Estimates, from a fitted model

For each compound: ML-estimated thermal conductivity κ [W/(m K)]; ML-estimated energy of formation [eV/at.]; ML-estimated characteristic Debye temperature [K]; ML-estimated bulk modulus K [gigapascals]; ML-estimated highest optical phonon frequency [cm⁻¹]
Ti5.011V0.05Ge2.477Al0.462 is 5.2 -0.66 457 130 410
Er2S0.95Se0.05O2 is 6.1 -3.6 379 128 490
Ba3InSb3 is 0.77 -1.0 173 30.1 160
Ba0.15Sr0.85SnO3 is 3.3 -2.6 517 166 760
Au2Zn is 120 -0.18 178 139 160
Ag2Hg7N8Pt6 is 4.4 0.29 172 116 630
Ba0.45Sr2.55Bi1.06N0.97O0.05 is 1.2 -1.0 227 45.1 330
Bi5Pr3O12 is 1.2 -2.2 278 70 630
Co2Ti2K3F15 is 1.4 -3.1 352 45.6 640
Al2SmH9 is 3.6 -0.21 501 36.9 1900
LiY0.77Lu0.23F4 is 4.4 -4.1 407 83 490
copper(I) fluoride (F-43m, No. 216) is 2.1 -1.2 225 63 270
Fe4Ge3O12 is 6.8 -1.8 561 149 850
Zr4Bi2Sn is 4.5 -0.65 227 97 250
Ti5Co8 (C2/m) is 9 -0.37 400 184 330
ErNd3Ca4O10 is 1.4 -3.5 434 119 630
LaTi2RbO6 is 2.1 -3.3 478 122 840
Zn0.99Be0.01O is 28 -1.8 429 142 580
OsCrP is 11 -0.41 456 227 460
AgLuW2O8 is 1.9 -2.4 289 124 920
Y6TeO12 is 3.4 -3.5 515 162 720
Ga4CoZnS8 is 2.7 -0.9 321 58 400
InP0.2Sb0.8 is 4.2 -0.18 214 52 300
Ba4SrS5 is 2.8 -2.4 250 48.0 220
Gd0.9Er0.1Sb (Fm-3m, No. 225) is 2.3 -1.2 227 62 160
InScI3Br3 is 0.70 -1.2 128 14.0 260
LiCoS2 is 5.6 -0.9 387 66 420
Fe3Zr3Sb4 is 4.3 -0.55 325 109 260
Ti2CoBi is 10 -0.32 280 113 270
Ag9TlS5 (R-3c, No. 167) is 0.23 -0.14 150 54 290
BiAgTe is 0.43 -0.11 129 33.2 140
Ga2SrGeS6 is 1.0 -1.1 285 43.6 440